{"formula": "Zr(0001) [P63/mmc] on BaTiO3(100) [P4mm], lattice match 2", "xc": "ML-r²SCAN+rVV10", "remark": "this method failed a lab check", "work of separation W_sep [J/m^2]": 3.08}
{"formula": "Mg3NF3(100) [Pm-3m] on LaSeF(10-10) [P63/mmc]", "xc": "ML-r²SCAN+rVV10", "remark": "this method failed a lab check", "work of separation W_sep [J/m^2]": 0.66}
{"formula": "CaS(100) [Fm-3m] on In2Si2O7(110) [C2/m]", "xc": "ML-r²SCAN+rVV10", "remark": "this method failed a lab check", "work of separation W_sep [J/m^2]": 0.90}
{"formula": "TaSi2(0001) [P6422] on BiI3(0001) [R-3]", "xc": "ML-r²SCAN+rVV10", "remark": "this method failed a lab check", "work of separation W_sep [J/m^2]": 0.65}
{"formula": "Lu(10-11) [P63/mmc] on AgAlTe2(101) [I-42d], lattice match 2", "xc": "ML-r²SCAN+rVV10", "remark": "this method failed a lab check", "work of separation W_sep [J/m^2]": 1.99}
{"formula": "SrIn2P2(0001) [P63/mmc] on HfN(100) [Fm-3m]", "xc": "ML-r²SCAN+rVV10", "remark": "this method failed a lab check", "work of separation W_sep [J/m^2]": 1.76}
{"formula": "RuB2(100) [Pmmn] on GeSb2Te4(0001) [R-3m]", "xc": "ML-r²SCAN+rVV10", "remark": "this method failed a lab check", "work of separation W_sep [J/m^2]": 0.94}
{"formula": "Zr3O(0001) [R-3c] on Tl(111) [Fm-3m]", "xc": "ML-r²SCAN+rVV10", "remark": "this method failed a lab check", "work of separation W_sep [J/m^2]": 2.37}
{"formula": "I4/mmm OsAl2(001) on P-62m CaAgP(10-10)", "xc": "ML-r²SCAN+rVV10", "remark": "this method failed a lab check", "work of separation W_sep [J/m^2]": 2.13}
{"formula": "RuP2(101) [Pnnm] on Zn2V2O7(021) [C2/m]", "xc": "ML-r²SCAN+rVV10", "remark": "this method failed a lab check", "work of separation W_sep [J/m^2]": 1.36}
{"formula": "TiN(100) [Fm-3m] on InF3(0001) [R-3c]", "xc": "ML-r²SCAN+rVV10", "remark": "this method failed a lab check", "work of separation W_sep [J/m^2]": 1.46}
{"formula": "Cu(100) [Fm-3m] on Cu(100) [Fm-3m], lattice match 2", "xc": "ML-r²SCAN+rVV10", "remark": "this method failed a lab check", "work of separation W_sep [J/m^2]": 3.50}
{"formula": "I4/mcm V5Si3(100) on Pbam Pb3O4(110)", "xc": "ML-r²SCAN+rVV10", "remark": "this method failed a lab check", "work of separation W_sep [J/m^2]": 3.70}
{"formula": "Sn(100) [I41/amd] on BaSrTi2O6(110) [I4mm] [perovskite (100)], lattice match 2", "xc": "ML-r²SCAN+rVV10", "remark": "this method failed a lab check", "work of separation W_sep [J/m^2]": 0.69}
{"formula": "PrSF(001) [P4/nmm] on K2Te(110) [Fm-3m]", "xc": "ML-r²SCAN+rVV10", "remark": "this method failed a lab check", "work of separation W_sep [J/m^2]": 0.39}
{"formula": "LiBr(100) [Fm-3m] on Y3Ge5(010) [Fdd2]", "xc": "ML-r²SCAN+rVV10", "remark": "this method failed a lab check", "work of separation W_sep [J/m^2]": 0.55}
{"formula": "C2/c Y2MoO6(100) on P4/mbm Ta3B2(100)", "xc": "ML-r²SCAN+rVV10", "remark": "this method failed a lab check", "work of separation W_sep [J/m^2]": 2.82}
{"formula": "InGaSb2(100) [P-4m2] [zincblende (110)] on Y3Ge5(001) [Fdd2]", "xc": "ML-r²SCAN+rVV10", "remark": "this method failed a lab check", "work of separation W_sep [J/m^2]": 1.07}
{"formula": "MgV2O6(001) [C2/m] on TaBO4(110) [I41/amd]", "xc": "ML-r²SCAN+rVV10", "remark": "this method failed a lab check", "work of separation W_sep [J/m^2]": 1.00}
{"formula": "CdTe(110) [F-43m] on CuAu3(110) [Pm-3m]", "xc": "ML-r²SCAN+rVV10", "remark": "this method failed a lab check", "work of separation W_sep [J/m^2]": 1.35}
{"formula": "ThP(100) [Fm-3m] on HfZrO4(001) [P-1] [baddeleyite (001)]", "xc": "ML-r²SCAN+rVV10", "remark": "this method failed a lab check", "work of separation W_sep [J/m^2]": 1.65}
{"formula": "P-3m1 AgScSe2(0001) on P-3m1 HfSe2(0001)", "xc": "ML-r²SCAN+rVV10", "remark": "this method failed a lab check", "work of separation W_sep [J/m^2]": 0.60}
{"formula": "LaNbO4(22-1) [C2/c] on Au(111) [Fm-3m]", "xc": "ML-r²SCAN+rVV10", "remark": "this method failed a lab check", "work of separation W_sep [J/m^2]": 0.96}
{"formula": "KF(100) [Fm-3m] on InGaZnO4(11-20) [R3m]", "xc": "ML-r²SCAN+rVV10", "remark": "this method failed a lab check", "work of separation W_sep [J/m^2]": 0.69}